Throughout this document, values are a machine-learned model's estimates of what the named functional would produce, not calculations or measurements. Some random noise has been added.

Within the estimated HSE06 approximation, the binding energy (energy released when two neutral defects form a neutral pair) for C on the As sublattice in the first coordination shell of S at an interstitial site in zinc-blende BAs takes the value 2.9 eV.
The estimated HSE06 data give the binding energy (neutral pair relative to its separate neutral parts, positive if bound) for one Au atom in place of a host Ge atom with a single vanadium interstitial as its nearest neighbour in SiGe as 1.7 eV.
With estimated r2SCAN, the bulk-to-interface transfer energy (dopant energy at the best interface site minus that in the semiconductor) for a single Be atom replacing Si at the plane of contact between amorphous HfTiO4 and Si(001) (remark: an idealized interface; a learned potential made the glass) is about -1.0 eV.
With estimated r2SCAN, the interfacial dopant segregation energy for an extra Na atom between lattice sites at the Hf/Si(110) interface (remark: an idealized interface) is -1.4 eV.
Here the binding energy (separated minus paired, all defects neutral) for an interstitial Mo atom next to Co occupying one Si site in silicon is given by estimated HSE06 as 2.4 eV.
The best-site segregation energy (interface minus semiconductor interior) for Se substituting for Si located at the Si(001)/Re (hcp) boundary (remark: an idealized interface), according to estimated r2SCAN, is -2.2 eV.
In the case of a defect pair in SiGe (F-43m) with substitutional Mn on the Si site next to the Sc_i defect, the neutral binding energy (referenced to the two isolated neutral defects, positive if pairing is favoured) from estimated HSE06 is 2.2 eV.
The estimated r2SCAN value of the dopant segregation energy for the Sb-on-Si substitution placed at the Sc5Si3-on-SiGe(001) interface (remark: an idealized interface) is -0.89 eV.
With the estimated r2SCAN functional, the interface segregation energy for Bi at a site normally held by Si at the interface of SiGe(001) with an overlayer of Zr2Si (remark: an idealized interface) works out to -1.1 eV.
Our estimated r2SCAN estimate of the segregation energy (dopant energy at the best interface site minus that inside the semiconductor) for the Te-on-Si substitution at the interface between CoSi (FeSi type) and Si(111) (remark: an idealized interface) is about -2.1 eV.
Property: defect-defect binding energy; system: a complex of B at an interstitial site and substitutional Al on the Si site at nearest-neighbour separation in silicon (remark: all defects neutral); estimated HSE06 value: about 2.07 eV.
We consider substitutional As on the Te site paired with a single H interstitial at nearest-neighbour distance in ZnTe (remark: all defects neutral), for which the estimated HSE06 defect-pair binding energy is 2.81 eV.
